Estimates for ideal, clean interfaces

According to ML-r2SCAN+rVV10, TaRu(110) [P4/mmm] on La(0001) [P6₃/mmc] has a work of separation of 3 J/m^2.
At the ML-r2SCAN+rVV10 level, Al(001) on Ta-ended TaN(10−11) (tungsten carbide structure) (remark: this method has passed no lab check, and failed one on pairs that react) shows a work of separation of 3.5 J/m^2.
At the ML-r2SCAN+rVV10 level, Nb₆C₅(111̄) [C2/m] on VN(100) [Fm3̄m] shows a work of separation of 2.5 J/m^2.
According to ML-r2SCAN+rVV10, YH₂(110) [Fm3̄m] on ZrNi₃(0001) [P6₃/mmc] has a work of separation of 2.1 J/m^2.